Q: What does ML-r²SCAN+rVV10 with HSE06 band edges give for a cubic Li2O (111)/rhombohedral MgPSe3 (0001) stack?
A: The valence offset (film less substrate) is 1.25 eV.

Q: What does ML-r²SCAN+rVV10 with HSE06 band edges give for a rhombohedral AgScO2 (0001)/orthorhombic GeS (100) stack?
A: The valence offset (film less substrate) is 0.15 eV.

Q: What does ML-r²SCAN+rVV10 with HSE06 band edges give for a monoclinic GdNbO4 (110)/rhombohedral Al2O3 (01-12) stack (remark: 4f levels left out)?
A: The valence offset (film less substrate) is 0.15 eV.

Q: What does ML-r²SCAN+rVV10 with HSE06 band edges give for a tetragonal ZrSiO4 (100)/cubic LaAlO3 (100) stack?
A: The valence offset (film less substrate) is -0.74 eV.

Q: What does ML-r²SCAN+rVV10 with HSE06 band edges give for Pmn21 Ag3PS4(100) on I-42d CdGeAs2(100)?
A: The valence offset (film less substrate) is -1.04 eV.

Task: estimate the ML-r²SCAN+rVV10 with HSE06 band edges result for Pnma SrHfO3(001) on Fm-3m BaS(100).
Answer: valence offset (film less substrate) -1.47 eV

Q: What does ML-r²SCAN+rVV10 with HSE06 band edges give for a cubic HfO2 (110)/monoclinic Bi2O3 (010) stack?
A: The valence offset (film less substrate) is -0.85 eV.

Q: What does ML-r²SCAN+rVV10 with HSE06 band edges give for a hexagonal MoSe2 (0001)/orthorhombic BaB2Se6 (001) stack?
A: The valence offset (film less substrate) is 0.71 eV.

Task: estimate the ML-r²SCAN+rVV10 with HSE06 band edges result for a cubic PbSe (110)/rhombohedral Al2O3 (0001) stack.
Answer: valence offset (film less substrate) 3.06 eV

Task: estimate the ML-r²SCAN+rVV10 with HSE06 band edges result for C2221 Y3TaO7(100) on P-3m1 CaMg2Sb2(0001).
Answer: valence offset (film less substrate) -3.83 eV

Q: What does ML-r²SCAN+rVV10 with HSE06 band edges give for R-3c IrF3(10-14) on F-43m SiC(110)?
A: The valence offset (film less substrate) is 0.30 eV.

Task: estimate the ML-r²SCAN+rVV10 with HSE06 band edges result for a cubic Cs2TeCl6 (100)/orthorhombic GeS (100) stack.
Answer: valence offset (film less substrate) -0.93 eV

Q: What does ML-r²SCAN+rVV10 with HSE06 band edges give for a cubic KBr (100)/cubic CaF2 (110) stack?
A: The valence offset (film less substrate) is 2.75 eV.

Task: estimate the ML-r²SCAN+rVV10 with HSE06 band edges result for P4/nmm BaHfN2(001) on I-42d CuGaSe2(110).
Answer: valence offset (film less substrate) 0.78 eV

Q: What does ML-r²SCAN+rVV10 with HSE06 band edges give for Fddd SrN6(113) on I-42d ZnGeAs2(101)?
A: The valence offset (film less substrate) is -2.53 eV.

Task: estimate the ML-r²SCAN+rVV10 with HSE06 band edges result for a tetragonal SnF4 (001)/monoclinic B4C (010) stack.
Answer: valence offset (film less substrate) -4.15 eV

Task: estimate the ML-r²SCAN+rVV10 with HSE06 band edges result for an orthorhombic DyCl3 (001)/cubic AlSb (110) stack (remark: 4f levels left out).
Answer: valence offset (film less substrate) -3.65 eV

Q: What does ML-r²SCAN+rVV10 with HSE06 band edges give for I4/mmm Sr2ZnN2(001) on I4mm Pb2ZrTiO6(110) [perovskite (100)]?
A: The valence offset (film less substrate) is 0.97 eV.

Task: estimate the ML-r²SCAN+rVV10 with HSE06 band edges result for a cubic PtP2 (110)/InSe (0001) (P63/mmc) stack.
Answer: valence offset (film less substrate) 0.17 eV

Task: estimate the ML-r²SCAN+rVV10 with HSE06 band edges result for a tetragonal MgGeP2 (110)/cubic CaO (100) stack.
Answer: valence offset (film less substrate) 1.60 eV

Q: What does ML-r²SCAN+rVV10 with HSE06 band edges give for a cubic Li2AgSb (110)/cubic BaSnO3 (110) stack?
A: The valence offset (film less substrate) is 3.54 eV.

Q: What does ML-r²SCAN+rVV10 with HSE06 band edges give for Fm-3m Ar(111) on C2/c Nb2O5(100)?
A: The valence offset (film less substrate) is -2.39 eV.

Task: estimate the ML-r²SCAN+rVV10 with HSE06 band edges result for Fddd Sc2Se3(001) on P-62m CaP(10-10).
Answer: valence offset (film less substrate) -0.83 eV

Task: estimate the ML-r²SCAN+rVV10 with HSE06 band edges result for a rhombohedral RbTbS2 (0001)/hexagonal WSe2 (0001) stack (remark: 4f levels left out).
Answer: valence offset (film less substrate) 0.86 eV